Zn0.6875Cd0.3125Se/Zn0.4375Cd0.3125Mg0.25S0.125Se0.875 interface on ZnSe(001) | ML-HSE06 + spin-orbit coupling (remark: this method failed a lab check) | valence band lineup (Zn0.6875Cd0.3125Se measured from Zn0.4375Cd0.3125Mg0.25S0.125Se0.875): 0.25 eV
In0.625Ga0.375As/Si0.96875Ge0.03125 interface on Si0.5Ge0.5(001) | ML-HSE06 + spin-orbit coupling (remark: this method failed a lab check) | valence band lineup (In0.625Ga0.375As measured from Si0.96875Ge0.03125): 0.49 eV
In0.625Al0.375As0.9375Sb0.0625/In0.0625Al0.875Ga0.0625As interface on AlAs0.75Sb0.25(001) | ML-HSE06 + spin-orbit coupling (remark: this method failed a lab check) | valence band lineup (In0.625Al0.375As0.9375Sb0.0625 measured from In0.0625Al0.875Ga0.0625As): 0.43 eV
In0.1875Al0.75Ga0.0625N/In0.1875Al0.8125N interface on GaN(10−10) | ML-HSE06 + spin-orbit coupling (remark: this method failed a lab check) | valence band lineup (In0.1875Al0.75Ga0.0625N measured from In0.1875Al0.8125N): -0.04 eV
In0.75Ga0.25As/Al0.0625Ga0.9375As0.1875Sb0.8125 interface on InP(001) | ML-HSE06 + spin-orbit coupling (remark: this method failed a lab check) | valence band lineup (In0.75Ga0.25As measured from Al0.0625Ga0.9375As0.1875Sb0.8125): -0.59 eV
Hg0.25Mg0.75S0.75Se0.25/Ge interface on InAs(110) | ML-HSE06 + spin-orbit coupling (remark: this method failed a lab check) | valence band lineup (Hg0.25Mg0.75S0.75Se0.25 measured from Ge): -1.93 eV
In0.5Al0.25Ga0.25As/AlP interface on In0.3125Ga0.6875As(001) | ML-HSE06 + spin-orbit coupling (remark: this method failed a lab check) | valence band lineup (In0.5Al0.25Ga0.25As measured from AlP): 0.64 eV
In0.5625Al0.4375As0.4375Sb0.5625/AlSb on InP(001) | ML-HSE06 + spin-orbit coupling (remark: this method failed a lab check) | valence band lineup (In0.5625Al0.4375As0.4375Sb0.5625 measured from AlSb): 0.01 eV
InAs0.1875P0.8125/In0.625Ga0.375As interface on InP(001) | ML-HSE06 + spin-orbit coupling (remark: this method failed a lab check) | valence band lineup (InAs0.1875P0.8125 measured from In0.625Ga0.375As): -0.35 eV
InP/AlAs0.75Sb0.25 interface on In0.375Ga0.625As(001) | ML-HSE06 + spin-orbit coupling (remark: this method failed a lab check) | valence band lineup (InP measured from AlAs0.75Sb0.25): -0.24 eV
In0.5Ga0.5P/Al0.25Ga0.75As interface on GaAs(001) | ML-HSE06 + spin-orbit coupling (remark: this method failed a lab check) | valence band lineup (In0.5Ga0.5P measured from Al0.25Ga0.75As): -0.33 eV
InAs0.5625P0.4375/In0.625Ga0.375P interface on InP(001) | ML-HSE06 + spin-orbit coupling (remark: this method failed a lab check) | valence band lineup (InAs0.5625P0.4375 measured from In0.625Ga0.375P): 0.21 eV